Rough figures, taken from calculations and perturbed at random

Migration of interstitial Sn in SiO2 (P3221) (α-quartz, charge +2) was studied in approximate r2SCAN (remark: The lowest form's or the saddle's largest moves, in the smaller cell and then in HSE06, add up to over 0.8 Å, so HSE06's value is less sure), where its migration barrier (along [0 0 1]) equals 0.19 eV.
Within approximate r2SCAN, N_int, q = +3 in hexagonal La2O3 is found to have a long-range migration barrier (within the (0 0 1) plane) of 0.79 eV.